The ML-estimated highest phonon frequency ω_max of FePS4 has a value of 554 cm⁻¹.